Machine-learning estimates, not calculations

surrogate HSE06 gives a V_O vacancy beside Li replacing an Al atom in θ-Al2O3 a binding energy (positive if they attract) (Li_Al(0) + v_O(+2) → Li_Al–v_O(+2)) of 1.17 eV. ML-HSE06 gives Pt on the Ge site paired with S in place of one Ge atom in germanium (remark: shallow levels aren't counted) a (0/-1) level measured from the valence band maximum of 0.71 eV. ML-HSE06 predicts that the Au_C-F_i complex in 4H-SiC (P63mc) has a reaction energy gain for Au_C(+1) + F_i(+1) → Au_C–F_i(+2) of 1.14 eV. surrogate HSE06 predicts that Re on Hf's site next to interstitial Ni in monoclinic HfO2 has a E_B (neutral) of 0.61 eV. ML-estimated HSE06 gives substitutional Ag on the Ga sublattice diffusing with a Ga vacancy carrying total charge -5 in GaAs (zinc-blende) a migration barrier of 1.97 eV. ML-estimated HSE06 predicts that Be substituting for Ti with W occupying one Ti site as its nearest neighbour in rutile TiO2 (P42/mnm) (remark: shallow levels aren't counted) has a transition level above valence band (+2/0) of 0.56 eV. estimated HSE06 predicts that the nearest-neighbour pair of a single C atom replacing O and Lu substituting for Si in orthorhombic Si2N2O (remark: shallow levels aren't counted) has a thermodynamic +3/+2 level above the valence band of 0.57 eV. ML-HSE06 predicts that a nickel interstitial beside an iron atom at an interstitial site in c-Si has a binding energy of the neutral pair of 0.18 eV.